ML-r²SCAN gives the (001) surface of Mn2TiF8 (space group C2/m) (from the bulk band edges) a valence band maximum below the vacuum level of 6.93 eV.

ML-HSE06 + spin-orbit coupling predicts that ZnSe/In0.875Al0.125P on InP(001) (remark: this method failed a lab check) has a conduction-band offset (In$_{0.875}$Al$_{0.125}$P minus ZnSe) of -0.11 eV.

ML-r²SCAN+rVV10 predicts that Fm-3m Li2Se(111) on Im-3 IrP3(100) (remark: this method failed a lab check) has a work of separation per unit area of 0.54 J m-2.

ML-GGA-PBEsol gives orthorhombic Zr$_{3}$BaO (space group Cmcm, #63) a room-temperature resistivity of 86 micro-ohm cm.

ML-r²SCAN gives monoclinic Zn$_{7}$Cu$_{14}$Ni$_{8}$Ge$_{7}$O$_{36}$ (space group C2/m, #12) a high-frequency dielectric constant ε$_{∞}$ (r2SCAN) of 5.53.

ML-HSE predicts that C16H18N2O (space group P-1) has a high-frequency dielectric constant of 2.88.

ML-r²SCAN+rVV10 gives tetragonal ZnSiP$_{2}$ (space group I$\bar{4}$2d, #122) a directionally averaged lattice thermal conductivity κ$_{l}$ at room temperature for a monoisotopic composition (Peierls–Boltzmann equation, r2SCAN) of 31.0 W/m·K.

ML-r²SCAN predicts that Y6Mg5ZnO15 (space group P-1) has an effective hole mass of 2.76 m_e.

ML-r²SCAN predicts that a dilute Mn solute in cubic La (space group Im$\bar{3}$m, #229) has a ΔH$_{sol}$ (elemental solute reference) of 0.64 eV.

ML-HSE06+D3 gives tetragonal LiScTe$_{2}$ (space group I$\bar{4}$2d, #122) (remark: without LO-TO splitting) a highest phonon wavenumber at q = 0 (without LO–TO splitting) of 323 cm⁻¹.

ML-HSEsol gives hexagonal Rb$_{3}$PaHg$_{2}$Pb$_{2}$S$_{8}$ (space group P6$_{3}$/mmc, #194) an enthalpy of formation of -1.03 eV/atom.

ML-PBE0 predicts that MgZn15Si8O40 (space group P1) has a predicted VBM–CBM gap of 5.32 eV.